Formula  Symmetry  System  Theory  Remark  E_vac − E_VBM [eV]
Sn3Se3S(101)  P21/m, no. 11  -  ML-r2SCAN+rVV10  -  5.05
SrCaW2O8  I-4m2  (001) surface  ML-r2SCAN+rVV10  -  7.91
LaRbSe4(110)  P4/nbm, no. 125  -  ML-r2SCAN+rVV10  -  4.37
SnNaS2(100)  P2/c, no. 13  -  ML-r2SCAN+rVV10  -  4.42
BaRaF4  P4/nmm  (110) surface  ML-r²SCAN  -  6.84
Bi2BaO4(10-1)  C2/c, no. 15  -  ML-r2SCAN+rVV10  -  5.00
C10H10S8(101)  P-1, no. 2  -  ML-r²SCAN  -  5.00
Ni5Cr2O8  P-1  (001) surface  ML-r2SCAN+U+rVV10  -  5.02
CaBrCl(001)  Pnma, no. 62  -  ML-r²SCAN  -  7.72
Ba8SiS6(100)  Pna21, no. 33  -  ML-r²SCAN  -  2.31
ScNaSi2O6 pyroxene(110)  -  -  ML-r²SCAN  -  7.18
ZrGe8Sn3Se24(100)  C2, no. 5  -  ML-r2SCAN+rVV10  -  5.81
WBi2O6(013)  P2/c, no. 13  -  ML-r²SCAN  -  6.70
V2MnCs2O7(001)  P42/mnm, no. 136  -  ML-r2SCAN+rVV10  -  2.74
CuMnF6  P42/mcm  (102) surface  ML-r2SCAN+rVV10  -  8.78
K3RbZn4P4  C2/m  (311) surface  ML-r²SCAN  -  3.19
MgBi2S4(110)  P42/mbc, no. 135  -  ML-r²SCAN  -  5.64
Sr2SeS(02-27)  R-3m, no. 166  -  ML-r2SCAN+rVV10  -  4.71
CaB2C2  I4/mcm  (112) surface  ML-r²SCAN  -  3.81
SrAsS3(10-1)  P21/c, no. 14  -  ML-r²SCAN  -  5.85
K2MoO4  Fd-3m  (100) surface  ML-r2SCAN+rVV10  -  6.03
SmAgSe2(1-10)  P1, no. 1  -  ML-r²SCAN  4f levels left out  5.35
Zr6TeS17  Pm  (001) surface  ML-r2SCAN+rVV10  -  5.82
TlRb5Se4(310)  P21/m, no. 11  -  ML-r2SCAN+rVV10  -  3.34